Predictions of a model fitted to DFT for materials that may not exist (not first-principles results).

* PdCu5Si2 (space group Pbam): ML-DFT (r2SCAN) enthalpy of formation -0.10 eV atom⁻¹
* Zn0.75Cd0.25Se0.25Te0.75/Ga0.5Al0.5Sb interface, (001) orientation, at the in-plane lattice constant of GaAs0.125Sb0.875: ML-HSE06 with spin–orbit coupling (remark: this method failed a lab check) E_c(Al0.5Ga0.5Sb) - E_c(Zn0.75Cd0.25Se0.25Te0.75) 0.29 eV
* Ca3Pt3Ge (space group Cmcm), Ca vacancy hopping, path: the easiest: ML-r²SCAN on a learned potential's paths activation energy for migration 0.71 eV
* Ag2ZnSiS4 (space group P1), (011) surface: an ML model of the study of adsorption in HSE06+D4 (starting from r²SCAN's structures) oxygen adsorption energy E_ads at the HSE06-D4 level 1.90 eV
* tetragonal TiAl(101)/tetragonal AgGaSe2(101) interface: ML-r²SCAN+rVV10 with HSE06 band edges (remark: this method failed a lab check) Schottky barrier Φ_n 0.18 eV
* AgMg2AlS4 (space group C222_1): ML-DD-RSH-CAM with r²SCAN's spin-orbit coupling predicted band gap E_g 4.45 eV
* In solute in Ti at 500 K: ML-DFT (r2SCAN) free energy of solute segregation to grain boundaries -0.24 eV
* GaN(10-10) contacted by La5Si3: ML-r²SCAN with HSE06 band edges (remark: this method failed a lab check) Schottky barrier Φ_n 0.86 eV
* YMg5Ge (space group I4/mmm), neutral Y vacancy, Y-rich: ML-DFT (r2SCAN) energy of formation 2.21 eV
* Y3Tl/amorphous HfSiO4 stack: ML-DFT (r2SCAN) (remark: a learned potential made the glass) W_sep (unrelaxed) 2.81 J/m^2
* hexagonal Zr5Al3C(10-10)/orthorhombic TiP2S6(110): ML-r²SCAN+rVV10 (remark: this method failed a lab check) work of interfacial separation 1.94 J/m^2
* trippkeite (CuAs2O4): ML-DFT (r2SCAN) mean linear CTE at 300 K 18.4 ×10⁻⁶ K⁻¹
* Fe8Ga2Re (space group C2/m), interchange of one Ga atom and one Fe atom, charge: 0: ML-DFT (r2SCAN) ΔE for site exchange of a nearby atom pair 0.09 eV
* amorphous Sb38S43Te19: ML-r²SCAN with HSE06's shift (remark: a learned potential made the glass; this method failed a lab check) predicted Tauc-plot optical bandgap 1.21 eV
* Sc4SnTe4Pb (space group Fmmm): ML-DFT (r2SCAN) rigidity modulus 33.3 GPa
* Mg2GaF7 (space group P4_2/mnm): ML-hybrid DFT (HSE06) high-frequency dielectric constant ε_∞ 1.99